Estimates for ideal, clean interfaces

Task: estimate the surrogate r2SCAN+rVV10 result for I-42d CuAlS2(101) on Fm-3m CaO(100).
Answer: ideal work of separation 0.8 J/m2

Q: What does surrogate r2SCAN+rVV10 give for Pnnm Zr2Se(010) on Cmcm CaSO4(001) (remark: this method failed a lab check: work of separation)?
A: The ideal work of separation is 0.8 J/m2.